Approximate values from a learned model for known or invented materials (not simulated directly)

ML-r²SCAN gives LiCo4Ir (P-3m1) a shear modulus of 74 GPa.